Estimates for ideal, clean interfaces

ML-r²SCAN+rVV10 gives I4/mcm Mo5Ge3(110) on P63/mmc Cr2AlC(0001) a work of separation of 4.9 J/m². ML-r²SCAN+rVV10 predicts that a NiAs(10$\bar{1}$1) (P6$_{3}$/mmc)/Pb$_{3}$O$_{4}$(110) (Pbam) stack (remark: this method failed a lab check: work of separation) has a work of separation of 1.32 J/m². ML-r²SCAN+rVV10 predicts that a WN(0001) (P$\bar{6}$m2)/SiO$_{2}$(001) (P4$_{1}$2$_{1}$2) stack (remark: this method failed a lab check: work of separation) has a work of separation of 2.56 J/m². ML-r²SCAN+rVV10 gives a NaI(100) (Fm$\bar{3}$m)/HfS$_{2}$(0001) (P$\bar{3}$m1) stack a work of separation of 0.21 J/m². ML-r²SCAN+rVV10 gives a LaLuO$_{3}$(100) (Pnma)/KN$_{3}$(112) (I4/mcm) stack a work of separation of 0.86 J/m². ML-r²SCAN+rVV10 predicts that a NbAs(101) (I4$_{1}$md)/Ti$_{2}$AlC(0001) (P6$_{3}$/mmc) stack has a work of separation of 3.78 J/m². ML-r²SCAN+rVV10 gives a Bi$_{2}$SiO$_{5}$(100) (Cmc2$_{1}$)/WS$_{2}$(0001) (P6$_{3}$/mmc) stack a work of separation of 0.26 J/m². ML-r²SCAN+rVV10 gives an Al(100) (Fm$\bar{3}$m)/LiGa(110) (Fd$\bar{3}$m) stack a work of separation of 1.37 J/m². ML-r²SCAN+rVV10 gives a Nb$_{5}$Se$_{4}$(100) (I4/m)/Rb$_{2}$SnCl$_{6}$(100) (Fm$\bar{3}$m) stack (remark: this method failed a lab check: work of separation) a work of separation of 0.18 J/m². ML-r²SCAN+rVV10 gives a TaGe$_{2}$(0001) (P6$_{2}$22)/CdCl$_{2}$(0001) (R$\bar{3}$m) stack (remark: this method failed a lab check: work of separation) a work of separation of 0.51 J/m². ML-r²SCAN+rVV10 gives a Ba$_{3}$V$_{2}$O$_{8}$(0001) (R$\bar{3}$m)/NiWO$_{4}$(120) (P2/c) stack a work of separation of 0.97 J/m². ML-r²SCAN+rVV10 gives a Sc$_{5}$Si$_{3}$(10$\bar{1}$0) (P6$_{3}$/mcm)/KMgF$_{3}$(110) (Pm$\bar{3}$m) stack (remark: this method failed a lab check: work of separation) a work of separation of 1.32 J/m². ML-r²SCAN+rVV10 predicts that Fm-3m ZrO2(110) on P63mc ZnO(11-20) has a work of separation of 1.62 J/m². ML-r²SCAN+rVV10 gives a KN$_{3}$(112) (I4/mcm)/ZnCN$_{2}$(100) (I$\bar{4}$2d) stack a work of separation of 0.56 J/m². ML-r²SCAN+rVV10 predicts that a PtAl(100) (P2$_{1}$3)/Nb$_{3}$Se$_{4}$(10$\bar{1}$0) (P6$_{3}$/m) stack has a work of separation of 1.48 J/m². ML-r²SCAN+rVV10 predicts that P63/mmc Ti2GaN(0001) on I-42d MgSiAs2(100) (remark: this method failed a lab check: work of separation) has a work of separation of 3.48 J/m². ML-r²SCAN+rVV10 predicts that Fm-3m Co2FeAl(110) on R3m NiS(02-21) has a work of separation of 2.73 J/m². ML-r²SCAN+rVV10 predicts that P63/mmc Mg(0001) on I4/mmm WSi2(001) has a work of separation of 2.14 J/m². ML-r²SCAN+rVV10 gives Pmmn RuB2(100) on P213 RhSi(110) a work of separation of 2.99 J/m². ML-r²SCAN+rVV10 predicts that a MoC(10$\bar{1}$0) (P$\bar{6}$m2)/K$_{2}$MgH$_{4}$(001) (I4/mmm) stack (remark: this method failed a lab check: work of separation) has a work of separation of 0.67 J/m². ML-r²SCAN+rVV10 gives a Fe$_{2}$B(101) (I4/mcm)/TaS$_{2}$(0001) (P6$_{3}$/mmc) stack a work of separation of 1.38 J/m². ML-r²SCAN+rVV10 gives CuPd(110) deposited on Re-terminated ReB$_{2}$(0001) (rhenium diboride structure) (remark: this method has passed no lab check, and failed one on pairs that react) a work of separation of 4.36 J/m². ML-r²SCAN+rVV10 gives P63/mmc Ru(10-10) on Pm-3m PrHg(110) a work of separation of 3.53 J/m². ML-r²SCAN+rVV10 predicts that I41/amd Sn(100) on P-3m1 Ba5Ta4O15(0001) (remark: this method failed a lab check: work of separation) has a work of separation of 0.38 J/m². ML-r²SCAN+rVV10 gives Pnma Ru2Si(100) on P21/m TaSe3(10-1) a work of separation of 1.61 J/m². ML-r²SCAN+rVV10 gives a NbP(101) (I4$_{1}$md)/SrS$_{2}$(112) (I4/mcm) stack (remark: this method failed a lab check: work of separation) a work of separation of 1.75 J/m². ML-r²SCAN+rVV10 predicts that a Pd$_{3}$B(110) (Pnma)/HgIn(01$\bar{1}$2) (R$\bar{3}$m) stack has a work of separation of 2.23 J/m². ML-r²SCAN+rVV10 predicts that an Au(100) (Fm$\bar{3}$m)/Zn$_{2}$V$_{2}$O$_{7}$(021) (C2/m) stack (remark: this method failed a lab check: work of separation) has a work of separation of 0.49 J/m². ML-r²SCAN+rVV10 gives a XeF$_{4}$(10$\bar{2}$) (P2$_{1}$/c)/V$_{2}$MoO$_{8}$(010) (Cmm2) stack a work of separation of 0.15 J/m². ML-r²SCAN+rVV10 predicts that P42/mnm MoO2(100) on Pbcn BiVO4(010) (remark: this method failed a lab check: work of separation) has a work of separation of 1.06 J/m². ML-r²SCAN+rVV10 gives a ScAlN$_{2}$(010) (Pmc2$_{1}$) [wurtzite (10-10)]/AlF$_{3}$(01$\bar{1}$2) (R$\bar{3}$c) stack a work of separation of 1.09 J/m². ML-r²SCAN+rVV10 predicts that an YGe(001) (Cmcm)/LaFeO$_{3}$(100) (Pnma) stack (remark: this method failed a lab check: work of separation) has a work of separation of 1.71 J/m².